Learned estimates of DFT results for real and hypothetical materials (not calculations):

compound, space group, case, method, remark, result
Ti3Ga/ZnO(10-10), -, -, ML-r²SCAN with HSE06 band edges, this method failed a lab check, electron barrier -0.30 eV
RbTmO2, R-3m, "interstitial H, in the growth that favours it most", ML-r²SCAN with HSE06 band edges, further charges may be stable, formation energy with Fermi level in mid gap 1.28 eV